Estimated by a model fitted to DFT

Pa-3 PdAs2(110)/I4_1/amd Sn(101) | surrogate r2SCAN+rVV10 | work of separation per unit area: 1.51 J m-2
Fm-3m Ag(110)/Pm-3m SmRh(110) | surrogate r2SCAN+rVV10 | work of separation per unit area: 2.26 J m-2
Ca(001) on OsO2(101) (rutile structure) | surrogate r2SCAN+rVV10 (remark: this method has passed no lab check, and failed one on pairs that react) | interface separation energy: 2.95 J m-2
Cmcm CrB(010)/Pmmn Ag3Sn(001) | surrogate r2SCAN+rVV10 | work of separation per unit area: 2.88 J m-2
Pm-3m LaPb3(111)/P6_3/mmc MoSe2(0001) | surrogate r2SCAN+rVV10 (remark: this method failed a lab check: work of separation) | work of separation per unit area: 0.44 J m-2
Pm-3m LuPd(100)/Fm-3m Cs2PbCl6(100) | surrogate r2SCAN+rVV10 (remark: this method failed a lab check: work of separation) | work of separation per unit area: 1.68 J m-2
Fm-3m Ca(100)/P3_121 B2O3(01-11) | surrogate r2SCAN+rVV10 (remark: this method failed a lab check: work of separation) | work of separation per unit area: 0.99 J m-2
F-43m AlSb(110)/Pa-3 MgSe2(100) | surrogate r2SCAN+rVV10 | work of separation per unit area: 0.48 J m-2